Approximate values from a learned model (not calculations).

crystal; theory; predicted second layer's gap [eV]
GaAs0.9375Sb0.0625/Si on GaAs(001); ML-HSE06 + spin-orbit coupling; 0.7
Al0.4375Ga0.5625As0.75P0.25/In0.625Al0.3125Ga0.0625As0.1875P0.8125 heterostructure, (001) orientation, at the in-plane lattice constant of Al0.75Ga0.25P; ML-HSE06 + spin-orbit coupling; 1.6
InAs/CdS on Ge(110); ML-HSE06 + spin-orbit coupling; 2.0
AlAsSb (18.75% Sb)/SiGe (43.75% Ge) heterostructure, (001) orientation, at the in-plane lattice constant of Si; ML-HSE06 + spin-orbit coupling; 0.9
GaSb/In0.5Al0.1875Ga0.3125As0.8125Sb0.1875 heterostructure, (001) orientation, at the in-plane lattice constant of InAs; ML-HSE06 + spin-orbit coupling; 0.47
In0.5Ga0.5Sb/InP0.625Sb0.375 on GaSb(001); ML-HSE06 + spin-orbit coupling; 0.49
InAs/In0.25Al0.1875Ga0.5625Sb heterostructure, (001) orientation, at the in-plane lattice constant of GaAs; ML-HSE06 + spin-orbit coupling; 0.48
In0.25Ga0.75Sb/MgS0.1875Se0.8125 on GaSb(001); ML-HSE06 + spin-orbit coupling; 3.3
ZnCdSe (50% Zn)/InAlAs (18.75% In) heterostructure, (001) orientation, at the in-plane lattice constant of In0.875Al0.125As; ML-HSE06 + spin-orbit coupling; 1.5
InP0.625Sb0.375/InAs on InAs(110); ML-HSE06 + spin-orbit coupling; 0.29
AlGaN (93.75% Al)/ZnO heterostructure, (10−10) orientation, at the in-plane lattice constant of In0.125Al0.875N; ML-HSE06 + spin-orbit coupling; 2.7
InAsP (75% P)/GaP heterostructure, (001) orientation, at the in-plane lattice constant of GaAs; ML-HSE06 + spin-orbit coupling; 1.6
In0.25Ga0.75As0.375P0.625/InP heterostructure, (001) orientation, at the in-plane lattice constant of Al0.9375Ga0.0625As; ML-HSE06 + spin-orbit coupling; 1.4
Al0.5625Ga0.4375As0.6875P0.3125/Ge heterostructure, (001) orientation, at the in-plane lattice constant of GaAs; ML-HSE06 + spin-orbit coupling; 0.7
Ge0.9375Sn0.0625/Si0.59375Ge0.40625 on Si0.03125Ge0.96875(001); ML-HSE06 + spin-orbit coupling; 0.64
ZnSTe (12.5% Te)/ZnMgSe (81.25% Zn) heterostructure, (001) orientation, at the in-plane lattice constant of ZnS0.5Se0.5; ML-HSE06 + spin-orbit coupling; 2.4